Surrogate-model predictions

ML-estimated HSE06 predicts that Bi on C's site next to interstitial H in 4H-SiC (remark: shallow levels aren't counted) has a ε(+2/0) referenced to the valence band edge of 1.27 eV.
estimated HSE06 predicts that one Fe atom in an interstitial position and the O_i defect on neighbouring sites in diamond cubic Si (remark: shallow levels aren't counted) has a +1/0 level relative to the VBM of 0.75 eV.
ML-predicted HSE06 gives the P-on-Ti substitution in the first coordination shell of Fe at a site normally held by Ti in tetragonal SrTiO3 (remark: shallow levels aren't counted) a location of ε(+1/0) above the valence band edge of 0.86 eV.
estimated HSE06 predicts that a single F interstitial and Cl on the O sublattice on neighbouring sites in beta-Ga2O3 in C2/m (remark: shallow levels aren't counted) has a transition level above valence band (+1/0) of 0.78 eV.